Task: estimate the ML-DFT (r2SCAN) result for SrMnPb (space group P6₃mc, #186).
Answer: absorptance averaged over the solar spectrum in the opaque limit 51 %

Task: estimate the ML-DFT (r2SCAN) result for Sr7Ca21Ag3HgPd11 (space group I4/mmm).
Answer: absorptance averaged over the solar spectrum in the opaque limit 35 %